Approximate values from a learned model for known or invented materials (not calculations):

ML-hybrid DFT (HSE06) gives the (010) surface of AgVB2O6 (Cmc21) (from the bulk band edges) an ionisation energy of 7.73 eV.
ML-r2SCAN with HSE06's shift predicts that a-S₄₆Sb₆Te₄₈ (remark: a learned potential made the glass; this method failed a lab check) has a predicted band gap energy by the Tauc method of 0.72 eV.
ML-DFT (r2SCAN) predicts that LiBaSb (P4/nmm) has a ΔEf of -1.15 eV per atom.
ML-DFT (r2SCAN) gives the oxygen–bromine anti-site defect pair in ordered Br₁.₅Cl₀.₅O₃ (P-1, no. 2) (charge: 0) an E_f (close antisite pair) of 0.55 eV.
ML-r2SCAN on a learned potential's paths predicts that yttrium diffusion via vacancies in wakefieldite (YVO₄) (ion charge: 3, path: the easiest) has a barrier height for migration of 2.43 eV.
ML-DFT (r2SCAN) gives LiZr₂Co₄Pd₂In₃ (Immm, no. 71) a B0 of 127 GPa.
ML-r2SCAN+rVV10 predicts that cubic pyrochlore Ca₂Nb₂O₇ (remark: without LO-TO splitting) has a top zone-centre optical mode of 879 cm^-1.
ML-r2SCAN+rVV10 with HSE06 band edges predicts that hexagonal PbI₂ (0001) [4H polytype] on top of tetragonal ZnCN₂ (110) has a valence band lineup (PbI₂ measured from ZnCN₂) of 0.56 eV.
ML-DFT (r2SCAN) gives FeCoPdRu₂Pt₁₂ (P4mm, no. 99) a predicted band gap of 0.00 eV.
ML-DFT (r2SCAN) gives Nb₄MnSi₃ (I4/mcm, no. 140) a B0 of 188 GPa.
ML-r2SCAN+rVV10 with HSE06 band edges predicts that Pb(001) on LaOBr(001) (matlockite structure) has a Schottky barrier to the conduction band of 1.29 eV.
an ML model of the study of adsorption in HSE06+D4 (starting from r2SCAN's structures) predicts that the V₇Tc (001) surface (I4/mmm, no. 139) has a ΔE_O* (HSE06+D4) of -2.89 eV.
ML-r2SCAN+rVV10 with HSE06 band edges predicts that the Sn_Te defect in Be₃ZnTe₄ (P-43m, no. 215) (remark: further charges may be stable) has a transition level ε(0/-) measured from the VBM of 1.13 eV.
ML-DFT (r2SCAN) predicts that a dilute solid solution of niobium in Pd has a solution energy relative to the elemental solute of -2.61 eV.
ML-r2SCAN+rVV10 predicts that CrBiS (P2₁3, no. 198) has a predicted band gap of 0.29 eV.
ML-DFT (r2SCAN) predicts that La₄ZnSn₃ (Pmm2, no. 25) has a ΔEf of -0.78 eV per atom.
ML-DFT (r2SCAN) gives the N_O defect in Sc₂O₃ (Ia-3, no. 206) (remark: further charges may be stable) a transition level ε(0/-) measured from the VBM of 2.10 eV.
ML-DFT (r2SCAN) gives the Mg₃FeInN₄ (100) surface (P2/m, no. 10) a surface formation energy of 1.04 J m-2.
ML-DFT (r2SCAN) gives BaRhGa (Pbcm, no. 57) a predicted band gap of 0.00 eV.
ML-r2SCAN+rVV10 predicts that a-Ta₀.₆Zr₀.₂₃Hf₀.₁₇O₂.₃ (remark: a learned potential made the glass) has a mass density (ρ) of 7.53 g cm⁻³.
ML-hybrid DFT (HSE06) gives the As_P defect in Ba₃(BO₃)P (P6₃/mmc, no. 194) (remark: further charges may be stable) a transition level ε(0/-) measured from the VBM of 2.41 eV.
ML-r2SCAN+rVV10 with HSE06 band edges predicts that cubic LiF (100) with a tetragonal FePd (001) overlayer (remark: this method failed a lab check) has a Schottky barrier to the conduction band of 5.39 eV.
ML-DFT (r2SCAN) predicts that a neutral B vacancy in BiTiBO5 (C2/c) (B-rich) has a defect formation energy of 8.73 eV.
ML-DFT (r2SCAN) gives the nickel–ruthenium anti-site defect pair in NiRu₃ (P6₃/mmc, no. 194) (charge: 0) an E_f (close antisite pair) of 0.00 eV.
ML-DFT (r2SCAN) predicts that Ga₃B₈ (P6/mmm, no. 191) has a predicted band gap of 0.00 eV.
ML-r2SCAN+rVV10 predicts that a film of rhombohedral Ni₃Se₂ (10-11) on orthorhombic Ca₂SnO₄ (010) (remark: this method failed a lab check) has a work of separation W_sep of 1.05 J m-2.
ML-DFT (r2SCAN) predicts that Ti19Ga2SbN11 (P-43m) has a predicted band gap of 0.00 eV.
ML-hybrid DFT (HSE06) gives Sm2SnO2S3 (Pnma) a high-frequency relative permittivity of 5.60.
ML-DFT (r2SCAN) predicts that Lu5O2Br (C2/c) has a bulk resistivity at room temperature of 134 μΩ cm.
ML-r2SCAN with HSE06 band edges gives the Zr_Y defect in cubic KY₃F₁₀ (remark: further charges may be stable) a transition level ε(+/0) measured from the VBM of 7.31 eV.
ML-DFT (r2SCAN) gives a stack with a mixed oxide of magnesium (75%) and technetium (25%) between amorphous SiO₂ and amorphous HfO₂ (remark: a learned potential made the glass; this method failed a lab check; the HfO2 is largely crystalline) a change in threshold voltage of -0.326 V.
ML-HSE06+SOC predicts that an AlPSb (Sb fraction 0.9375)/In₀.₁₂₅Al₀.₆₈₇₅Ga₀.₁₈₇₅P heterostructure (substrate: GaSb(001)) (remark: this method failed a lab check) has a conduction band lineup (In₀.₁₂₅Al₀.₆₈₇₅Ga₀.₁₈₇₅P measured from AlP₀.₀₆₂₅Sb₀.₉₃₇₅) of -0.81 eV.